Machine-learning estimates, not calculations

At the estimated HSE06 level, a defect pair of substitutional In and substitutional Be in silicon (remark: shallow levels aren't counted) shows a transition level ε(-1/-2) measured down from the CBM of 0.56 eV. According to ML-estimated HSE06, a defect pair of the Cr interstitial and Si at the Al position in α-alumina (R-3c) (remark: shallow levels aren't counted) has a transition level ε(-2/-3) measured from the VBM of 7.76 eV.